Estimated by a model fitted to DFT

Q: What does ML-estimated HSE06 give for the Be_Hf substitutional defect and a single Ta atom replacing Hf side by side in HfO2 (Pca21) (remark: shallow levels aren't counted)?
A: The thermodynamic -1/-2 level above the valence band is 5.1 eV.